LaRhP (space group P213) was studied in ML-r2SCAN, where its reflectance (650 nm) equals 52 %. Sc5Al2Sb (space group I4/mcm) was studied in ML-r2SCAN, where its reflectance (650 nm) equals 52 %. Al3Mg5Y5Ca5Si2 (space group F-43m, #216) was studied in ML-r2SCAN, where its reflectance (650 nm) equals 55 %. Within ML-r2SCAN, Ni2NbN (space group Cmcm, #63) is found to have a reflectance (650 nm) of 56 %. Within ML-r2SCAN, Ti5GeSb2 (space group I4/mcm, #140) is found to have a reflectance (650 nm) of 49 %. CdSbP (space group P3m1, #156) was studied in ML-r2SCAN+rVV10, where its reflectance (650 nm) equals 61 %. NiLaP (space group P6_3/mmc, #194) was studied in ML-r2SCAN, where its reflectance (650 nm) equals 43 %. Pt4Ge (space group P-421c) was studied in ML-r2SCAN, where its reflectance (650 nm) equals 60 %.